Approximate values: calculated results with some random noise added.

For the minimum computed energy of the pair at 3.45 Å relative to the pair at its shortest separation (total charge +2) of the $\mathrm{Sb_{Ge}}$–$\mathrm{F_{O}}$ pair in rutile GeO$_{2}$, approximate r2SCAN yields about -0.3 eV.
In the approximate HSE06 description of the $\mathrm{H_{i}}$–$\mathrm{P_{Si}}$ pair in β-N$_{4}$Si$_{3}$ (P6$_{3}$/m), the metastable double acceptor level (1−/2−) below E$_{c}$ is 1.46 eV.
The approximate PBE0 binding energy (($\mathrm{N_{O}}$-$\mathrm{Sr_{Hf}}$)$^{0}$ formed from $\mathrm{N_{O}}^{2+}$ + $\mathrm{Sr_{Hf}}^{2-}$, > 0 is attractive) for the $\mathrm{Sr_{Hf}}$–$\mathrm{N_{O}}$ pair in m-HfO$_{2}$ (remark: N_O–Sr_Hf(0) has rearranged away from the named sites; the host may rearrange around N_O–Sr_Hf(0)) is 1.61 eV.
Next is C on O's site next to Sn on Ga's site in β-Ga2O3 (C2/m) (remark: C_O–Sn_Ga(+5) may not be converged), where approximate HSE06 puts the transition level (5+/1+) above E$_{v}$ at about 1.98 eV.
In the case of the $\mathrm{O_{N}}$–$\mathrm{O_{N}}$ pair in AlN, the metastable double donor level (2+/1+) above E$_{v}$ from approximate HSE06 is 4.26 eV.
Method: approximate PBE0; property: binding energy (($\mathrm{N_{O}}$-$\mathrm{Li_{i}}$)$^{2-}$ formed from $\mathrm{N_{O}}^{1-}$ + $\mathrm{Li_{i}}^{1-}$, > 0 is attractive); structure: N on O's site next to interstitial Li in monoclinic HfO2 (P21/c) (remark: some electrons of N_O–Li_i(-2) may be the host's own; some electrons of Li_i(-1) may be the host's own); value: about 0.05 eV.
For ZrSSe on PtTe2 (remark: unreliable, as it has next to no gap; this method failed a lab check: barrier for holes), the valence band step from ZrSSe to PtTe$_{2}$ expected from approximate r²SCAN+rVV10 with HSE06 band edges is 1.42 eV.
For a system consisting of the $\mathrm{P_{N}}$–$\mathrm{As_{N}}$ pair in GaN, the approximate HSE06 binding energy (($\mathrm{As_{N}}$-$\mathrm{P_{N}}$)$^{2+}$ formed from $\mathrm{As_{N}}^{1+}$ + $\mathrm{P_{N}}^{1+}$, > 0 is attractive) is 1.5 eV.
